Estimates, from a fitted model

# ML-estimated energy gap [electronvolts]; ML-estimated thermal conductivity k [W/(m K)]; ML-estimated volume per atom [Å³ per atom]; ML-estimated Debye temperature [kelvins]
Zn₀.₉Y₀.₁O: 3.25, 8.0, 12.42, 416
Ba2V1.9Ti0.1Te2O11: 3.02, 1.47, 16.07, 287
Sn₀.₇Cu₀.₃S₂: 1.13, 3.08, 20.8, 281
Cs3Cr2P3S12: 1.68, 0.94, 27.0, 194
ZnAsS₃: 2.44, 1.55, 21.5, 245
KSnAsSe5: 1.60, 0.72, 29.1, 161
Gd₂Mn₂O₇: 1.97, 4.23, 11.33, 526
Dy(KS)₃: 3.12, 1.58, 29.6, 235
In0.08PGa0.92: 2.24, 27.5, 20.7, 425
Ge₀.₂Sn₀.₈S: 1.28, 0.88, 23.9, 223
KTiAg₃Se₄: 1.65, 0.420, 27.0, 150
Cu₁.₄₆Ni₀.₅₄O: 2.01, 3.78, 11.84, 258
PrAl₃Pb₂O₈: 4.09, 1.96, 15.28, 343
Cd₀.₉Cu₀.₁Se: 1.55, 2.54, 26.8, 185
Ca0.3Ba0.7O (space group P63mc): 4.52, 1.66, 19.01, 325
TeAuS₂N₂F₅: 2.66, 0.97, 17.91, 147